## C₅Sr₄ in #55
ML-r2SCAN meta-GGA results
formation energy from the elements: -0.12 eV/atom

## Mg₁₀Mn₃O₁₆ (021) surface in #12, from the bulk band edges
ML-r2SCAN+U results
IP: 6.14 eV